| Crystal | Theory | Unrelaxed work of adhesion [J/m2] |
|---|---|---|
| monolayer α-In2Se3 (octahedral In down) on VTe2 | ML-r2SCAN+rVV10 | 0.26 |
| monolayer arsenene on CoSi2(111) | ML-r2SCAN+rVV10 | 0.79 |